Estimates, from a fitted model

# ML-estimated θ_D [kelvins]; ML-estimated volume per atom [Å³]
Cs2 Ga1 Lu1 O12 Si4, 405 15.50
Ce1 S9 Si4, 294 22.9
cubic Mg1 Pd2 Zr1 [Fm3̄m, cubic], 225 17.16
P1 Pt1 Tb1, 267 18.79
HfTiSc, 270 21.6
Nb6W, 273 17.67
Fe5GeB2, 510 10.22
Rb1 Sb2 Zn2, 185 28.1
Zn₀.₀₀₆InSe₀.₉₈O₀.₀₂, 172 28.4
As₇.₆F₀.₄S₈.₁, 176 25.0
LaNi₂P₁.₇₁Ge₀.₂₉, 409 15.71
As4 Ce3 Fe1, 259 23.6
GdRh₃C₀.₇₉B₀.₂₁, 320 14.28
Sn1 Sr2 Y1, 212 36.0
Ca₂.₉Sr₀.₁Bi₂, 190 32.9
RbCuZrTe2.7Se0.3, 166 29.6